{"compound": "Mo-terminated A15-structured Mo3Si(001) with a W(110) overlayer", "method": "ML-r2SCAN+rVV10", "remark": "this method failed a lab check", "interface separation energy [J/m2]": 4.74}
{"compound": "rock salt-structured SrO(110) with an Os(0001) overlayer", "method": "ML-r2SCAN+rVV10", "remark": "this method failed a lab check", "interface separation energy [J/m2]": 1.42}
{"compound": "Ga2O3(0001) (corundum type) with a CoAl(110) overlayer", "method": "ML-r2SCAN+rVV10", "remark": "this method failed a lab check", "interface separation energy [J/m2]": 1.46}
{"compound": "Pd(111) on Ti-ended Ti3AlC2(0001) (312 MAX structure)", "method": "ML-r2SCAN+rVV10", "remark": "this method failed a lab check", "interface separation energy [J/m2]": 5.63}